CuAu (P6_3/mmc, No. 194), Cu_Au + Au_Cu antisite pair, charge: 0 | ML-DFT (r2SCAN) | site-exchange energy for two neighboring atoms 0.38 eV
WNi3Pt4 (I4/mmm), Pt and Ni on each other's sites, charge: 0 | ML-DFT (r2SCAN) | site-exchange energy for two neighboring atoms 0.01 eV